Estimates, from a fitted model

Columns: ML-estimated melting temperature [kelvins]; ML-estimated modulus of elasticity [GPa]
cubic K-Ag compound KAg (Pm-3m), 600 14.9
Gd-Rh compound Gd₅Rh₄, 1300 72
AgGaSiO4, 1300 70
sodium titanium oxide (Na₂Ti₁₂O₂₅), 1700 154
BaClBr, 1100 36.4
Na8SnO6, 1400 87
La2Sb3OF19, 790 43.3
Hg-Al compound HgAl₂, 740 73
C₃Cl₁₀NSr₂, 530 20.4
NCl₃, 190 11.4
cerium cadmium beryllium antimonide (CeCd₀.₅₆Be₀.₁₄Sb₂), 1500 77
Re₃CrLaLi₃O₁₅, 1200 82
potassium lanthanum chloride (K₃LaCl₆), 940 20.8
HoH, 1500 98
Nb-Ga compound Nb₂Ga, 1900 229
S₀.₉₇V₀.₀₃, 430 15.8
Cr-Pt compound Cr₃.₁₂Pt₀.₈₈, 1900 233
lanthanum lutetium oxide (LaLu₇O₁₂), 2600 195
cesium calcium copper hydride (Cs₂CaCu₃H₁₀), 670 34.7
AsCI, 490 15.6
potassium samarium gallium bromide (K₂SmGa₂Br₁₁), 640 16.0
strontium magnesium hydride (Sr₆Mg₇H₂₆), 1000 77
Mg-Ta-Ni compound MgTaNi₂, 1500 153
Sn₃Cu₂Tl₁₂Te₉Se₂, 740 26.8